All values below are estimates from a machine-learned model of what the named method would give, not calculations or measurements. Some random noise has been added.

Next is substitutional P on the Hf site in the first coordination shell of the F_O substitutional defect in hafnon, HfSiO4 (remark: all defects neutral), where surrogate HSE06 puts the binding energy at about 2.9 eV.
Checked the surrogate HSE06 defect-pair binding energy (all species neutral, positive for attraction) for a vacancy left by a missing O atom next to a single Se atom replacing O in Al2O3 (R-3c) and got 0.5 eV.
Here the defect-pair binding energy for polar orthorhombic HfO2 containing an interstitial Fe atom and a single F interstitial as nearest neighbours (remark: all defects neutral) is given by surrogate HSE06 as 4.9 eV.
The surrogate HSE06 number for the binding energy (neutral pair relative to its separate neutral parts, positive if bound) of the Al interstitial next to one Ga atom in place of a host Ti atom in TiO2 (I41/amd) is 3.8 eV.
This section concerns a single Se atom replacing O as a nearest neighbour of an extra Ni atom between lattice sites in orthorhombic Si2N2O, whose neutral binding energy (referenced to the two isolated neutral defects, positive if pairing is favoured) in surrogate HSE06 is 0.54 eV.
The surrogate HSE06 value of the binding energy (neutral pair relative to its separate neutral parts, positive if bound) for the V_O defect immediately neighbouring substitutional Pt on the Si site in SiO2 is 5.1 eV.
If you need the pair binding energy (neutral charge states, negative if unbound) for zinc-blende CdTe with a single Li atom replacing Cd sitting right next to Cl at a site normally held by Te, surrogate HSE06 gives 1.59 eV.
Question: For Ag at a site normally held by Al directly beside an interstitial F atom in θ-Al2O3, what is the pairing energy (isolated neutral defects minus neutral pair, positive if bound) in surrogate HSE06? Answer: 1.2 eV.
The surrogate HSE06 value of the neutral-pair binding energy (positive when the pair is more stable than its separate neutral parts) for the nearest-neighbour configuration of interstitial Na and the Pt_Ga substitutional defect in zinc-blende GaSb is 0.8 eV.
[surrogate HSE06] The association energy (energy released on pairing, with all species neutral) for the Li_i defect directly beside the Ni_i defect in WS2 (P63/mmc) is 0.4 eV.
The surrogate HSE06 functional places the pair binding strength (energy by which the neutral pair lies below its separate neutral constituents) for a single Ba atom replacing Hf immediately neighbouring the S_O substitutional defect in monoclinic HfO2 at 1.30 eV.
What does surrogate HSE06 give for the neutral-pair binding energy of rutile TiO2 containing the Nb interstitial and Si substituting for Ti as nearest neighbours? about 0.47 eV.
Entry for the nearest-neighbour configuration of an extra Pt atom between lattice sites and interstitial Cl in bixbyite Y2O3: surrogate HSE06 pair binding energy (energy of the isolated neutral defects minus that of the neutral pair) = about 3.5 eV.
In the case of a vacancy left by a missing Si atom with one Ni atom in an interstitial position as its nearest neighbour in HfSiO4 (I41/amd), the association energy (energy released on pairing, with all species neutral) from surrogate HSE06 is 9.8 eV.
The surrogate HSE06 prediction for the defect-pair binding energy of a single Ru interstitial immediately neighbouring a single Ni atom replacing Ce in fluorite CeO2 (remark: all defects neutral) is 2.6 eV.
If surrogate HSE06 is used for interstitial Sc and substitutional Ba on the W site on neighbouring sites in bulk 2H-WS2 (remark: all defects neutral), the resulting pairwise binding energy is about 2.2 eV.
For SnO (P4/nmm) with interstitial Pt sitting right next to a single O interstitial, the neutral-state binding energy at the surrogate HSE06 level of theory is 0.61 eV.
Question: For the first-neighbour pair formed by Ge on the Zn sublattice and a single Zn interstitial in wurtzite ZnO, what is the binding energy (drop in energy from two distant neutral defects to one neutral pair) in surrogate HSE06? Answer: -0.1 eV.
